Estimated by a model fitted to DFT

Calculations on a chlorine atom at an interstitial site beside arsenic at a nitrogen site in wurtzite GaN with ML-HSE06 (remark: shallow levels aren't counted) yield a ε(0/-1) above the valence band maximum of 2.57 eV.

With estimated HSE06, we obtain for Y occupying one Si site and the Ti-on-Si substitution on neighbouring sites in beta-Si3N4 (remark: shallow levels aren't counted) a transition level above valence band (0/-1) of 0.92 eV.

Calculations on Al on Ce's site next to Fe on Ce's site in fluorite CeO2 with ML-HSE06 (remark: shallow levels aren't counted) yield a E(+1/0) − E_VBM of 0.98 eV.

With ML-predicted HSE06, we obtain for Se on O's site next to Sr on Si's site in hafnon, HfSiO4 (remark: shallow levels aren't counted) a +2/0 ionization level above the VBM of 2 eV.

With surrogate HSE06, we obtain for the Li_Si-W_Si pair in zircon, ZrSiO4 (remark: shallow levels aren't counted) a ε(-1/-2) − E_V of 4.46 eV.

With ML-HSE06, we obtain for a nearest-neighbor pair of substitutional titanium on the gallium sublattice and hafnium substituting for gallium in zinc-blende GaAs [F-43m] (remark: shallow levels aren't counted) a ε(+2/+1) above the valence band maximum of 0.39 eV.

Calculations on H at an interstitial site as a nearest neighbour of As at a site normally held by N in wurtzite AlN with ML-estimated HSE06 (remark: shallow levels aren't counted) yield a transition level for +1/-1 relative to the VBM of 3.37 eV.

With surrogate HSE06, we obtain for C on O's site next to Ga on Mg's site in rock-salt MgO (remark: shallow levels aren't counted) a +3/+1 level, VBM-referenced of 1.8 eV.

Calculations on the Na-on-Hf substitution as a nearest neighbour of a single Mg atom replacing Hf in monoclinic HfO2 [P21/c] with ML-predicted HSE06 (remark: shallow levels aren't counted) yield a (-3/-5) level measured from the valence band maximum of 2.46 eV.

Calculations on the Cu_Ca-S_F pair in cubic CaF2 with estimated HSE06 (remark: shallow levels aren't counted) yield a ε(+4/+3) − E_V of 0.98 eV.

Calculations on substitutional Sc on the Si site and one I atom in place of a host O atom side by side in sinoite (Si2N2O) with estimated HSE06 (remark: shallow levels aren't counted) yield a +3/+2 ionization level above the VBM of 0.23 eV.

With surrogate HSE06, we obtain for a nearest-neighbor pair of Cu at an Al site and Be on the Al site in zinc-blende AlAs (remark: shallow levels aren't counted) a ε(0/-1) above the valence band maximum of 0.1 eV.

Calculations on a complex of one K atom in an interstitial position and substitutional W on the In site at nearest-neighbour separation in crystalline InGaZnO4, with Ga and Zn ordered in rows with ML-predicted HSE06 (remark: shallow levels aren't counted) yield a ε(+3/+2) above the valence band maximum of 2.3 eV.

Calculations on a W_In substitution paired with zirconium replacing an indium atom in zinc-blende InP with ML-HSE06 (remark: shallow levels aren't counted) yield a thermodynamic +2/+1 level above the valence band of 1.01 eV.

Calculations on the nearest-neighbour configuration of Ga occupying one Zn site and a single Zn atom replacing O in wurtzite ZnO with surrogate HSE06 (remark: shallow levels aren't counted) yield a +5/+3 ionization level above the VBM of 0.54 eV.

With ML-estimated HSE06, we obtain for a complex of Ga replacing an Al atom and Sn replacing an Al atom in α-Al2O3 (remark: shallow levels aren't counted) a thermodynamic charge transition level (+1/-1) from the valence band of 5.77 eV.